Machine-learning estimates for materials that may not exist (not calculations)

Q: What does ML-r2SCAN give for (Pa,B)Ox-inserted amorphous SiO2/HfO2 (inserted cations: 75% Pa, 25% B) (remark: a learned potential made the glass; this method failed a lab check; the HfO2 is largely crystalline)?
A: The change in threshold voltage is -0.235 V.

Q: What does ML-r2SCAN give for (Gd,Li)Ox-inserted amorphous SiO2/HfO2 (inserted cations: 50% Gd, 50% Li) (remark: a learned potential made the glass; this method failed a lab check; the HfO2 is largely crystalline)?
A: The change in threshold voltage is -0.703 V.

Task: estimate the ML-r2SCAN result for an amorphous SiO2–HfO2 dielectric stack incorporating an interlayer of molybdenum oxide (remark: a learned potential made the glass; this method failed a lab check; the HfO2 is largely crystalline).
Answer: change in threshold voltage -0.245 V

Q: What does ML-r2SCAN give for (Sm,La)Ox-inserted amorphous SiO2/HfO2 (inserted cations: 75% Sm, 25% La) (remark: a learned potential made the glass; this method failed a lab check; the HfO2 is largely crystalline)?
A: The change in threshold voltage is -0.537 V.

Q: What does ML-r2SCAN give for (U,Al)Ox-inserted amorphous SiO2/HfO2 (inserted cations: 75% U, 25% Al) (remark: a learned potential made the glass; this method failed a lab check; the HfO2 is largely crystalline)?
A: The change in threshold voltage is -0.115 V.

Task: estimate the ML-r2SCAN result for (Y,Be)Ox-inserted amorphous SiO2/HfO2 (inserted cations: 75% Y, 25% Be) (remark: a learned potential made the glass; this method failed a lab check; the HfO2 is largely crystalline).
Answer: change in threshold voltage -0.304 V

Task: estimate the ML-r2SCAN result for (Ta,La)Ox-inserted amorphous SiO2/HfO2 (inserted cations: 75% Ta, 25% La) (remark: a learned potential made the glass; this method failed a lab check; the HfO2 is largely crystalline).
Answer: change in threshold voltage -0.264 V

Task: estimate the ML-r2SCAN result for (Pr,Ga)Ox-inserted amorphous SiO2/HfO2 (inserted cations: 75% Pr, 25% Ga) (remark: a learned potential made the glass; this method failed a lab check; the HfO2 is largely crystalline).
Answer: change in threshold voltage -0.487 V